Machine-learning estimates for materials that may not exist.

HfZrWO$_{7}$(001) (P4/mmm) was studied in ML-r²SCAN, where its ionisation energy equals 8.15 eV.

a Lu$_{0.8}$Ga$_{0.2}$O$_{1.5}$/GaN gate stack was studied in ML-r2SCAN with hybrid band edges (remark: a learned potential made the glass; this method failed a lab check), where its conduction band offset ΔE$_{c}$ (positive if lower in GaN) equals 1.16 eV.

the Nb$_{4}$N$_{5}$/In$_{2}$AsP(001) interface was studied in ML-r²SCAN, where its interface energy E$_{int}$ equals 1.49 J/m^2.

Within an ML model of the study of adsorption in HSE06+D4 (starting from r2SCAN's structures), Ba$_{8}$CaY$_{9}$Mg$_{2}$Pd$_{16}$(01$\bar{1}$2) (R3m) is found to have an O adsorption energy (HSE06+D4) of -2.41 eV.

Within ML-r2SCAN+rVV10, P4/nmm SrHBr(001) on Fm-3m PbTe(100) (remark: this method failed a lab check) is found to have a work per unit area to separate the interface into two free surfaces of 0.29 J/m^2.

Within ML-HSE06 + spin-orbit coupling, the InAs/In$_{0.8125}$Al$_{0.1875}$As$_{0.8125}$P$_{0.1875}$ interface, pseudomorphic on InP(001) (remark: this method failed a lab check) is found to have a conduction band offset ΔE$_{c}$ (positive if lower in InAs) of 0.35 eV.

Within ML-r²SCAN, CuGaAl2S5 (Cm) is found to have a r2SCAN-BTE orientationally averaged lattice thermal conductivity at 300 K in the isotopically pure limit of 7.5 W m⁻¹ K⁻¹.

the Pt$_{2}$Ge/ZnO(10$\bar{1}$0) interface was studied in ML-r2SCAN with HSE06 band edges (remark: this method failed a lab check), where its electron barrier height equals 0.12 eV.

Zr$_{6}$Al$_{2}$Re$_{7}$CN$_{15}$(011) (Pmm2) was studied in ML-r²SCAN, where its hydrogen adsorption energy calculated with the r²SCAN functional equals -1.06 eV.

Within ML-r2SCAN+rVV10, La$_{4}$AsSe$_{2}$S (P2/m) is found to have a formation enthalpy of -2.25 eV atom⁻¹.

Within ML-HSE06 + spin-orbit coupling, the In$_{0.375}$Ga$_{0.625}$As$_{0.0625}$Sb$_{0.9375}$/In$_{0.625}$Al$_{0.375}$As$_{0.5}$Sb$_{0.5}$ interface, pseudomorphic on Al$_{0.875}$Ga$_{0.125}$Sb(001) (remark: this method failed a lab check) is found to have a conduction band offset ΔE$_{c}$ (positive if lower in In$_{0.375}$Ga$_{0.625}$As$_{0.0625}$Sb$_{0.9375}$) of 0.04 eV.

Within ML-HSE06, on the structure from r2SCAN, Sr$_{2}$V$_{4}$O$_{10}$(SO$_{3}$) (P1) is found to have an optical dielectric constant ε$_{∞}$ calculated with HSE06 of 3.68.

Lu3Nb on amorphous HfO2 was studied in ML-r²SCAN (remark: a learned potential made the glass; this method failed a lab check), where its effective work function (EWF) equals 3.30 eV.

Within ML-r²SCAN, CaYAgS3 (C2/m) is found to have an electronic contribution to the dielectric constant from r2SCAN of 6.28.

Within ML-DD-RSH-CAM, a selenium self-interstitial in Ge$_{2}$SeS (Pnma) (remark: further charges may be stable) is found to have a charge-state transition level (0/−1) referenced to the VBM of 1.12 eV.

Within ML-r2SCAN with HSE06 band edges, titanium on the gallium site in Ga$_{2}$Ti$_{4}$O$_{9}$ (C2/c) (growth conditions giving the lowest defect formation energy) (remark: further charges may be stable) is found to have a formation energy (E$_{F}$ = E$_{g}$/2) of 0.81 eV.

Within ML-r2SCAN+rVV10 with HSE06 band edges, orthorhombic SrCO$_{3}$(100) covered by cubic Ti$_{2}$C(100) (remark: this method failed a lab check) is found to have an electron barrier height of 1.85 eV.

Ba$_{3}$PdIn$_{3}$ (Imm2) was studied in ML-GGA-PBEsol, where its bulk elastic modulus equals 27.9 GPa.

Ce$_{2}$Sc$_{2}$Ag$_{4}$Se$_{7}$S (P$\bar{4}$m2) was studied in ML-r2SCAN+rVV10, where its electron band mass equals 3.4 m_e.

Within ML-r²SCAN, Tm$_{4}$HfZrGa$_{4}$N$_{10}$ (I4/m) (remark: 4f levels left out) is found to have a predicted energy band gap of 0.00 eV.

Interstitial Ag in Cd7ZnTe8 (F-43m) (in the growth that favours it most) was studied in ML-r2SCAN+rVV10 with HSE06 band edges (remark: further charges may be stable), where its formation energy (E$_{F}$ = E$_{g}$/2) equals 0.74 eV.

glassy zirconium aluminum scandium oxide (Zr$_{0.81}$Al$_{0.16}$Sc$_{0.03}$O$_{1.905}$) was studied in ML-r2SCAN+rVV10 (remark: a learned potential made the glass), where its mass density equals 5.18 g/cm3.

LaGe on InAlAs2(001) was studied in ML-r2SCAN with HSE06 band edges (remark: this method failed a lab check), where its electron barrier height equals 0.17 eV.

Within ML-HSE, BaTa$_{4}$CdAs$_{4}$O$_{22}$ (P$\bar{4}$) is found to have an optical permittivity ε$_{opt}$ of 3.59.